Surrogate-model predictions for real and hypothetical materials (not simulated directly).

ML-r²SCAN+rVV10 with HSE06 band edges gives the MgSiAs2(110) (I-42d)/GaF3(0001) (R-3c) heterointerface, coincidence cell 3 a valence band step from the substrate to the film of 5.68 eV.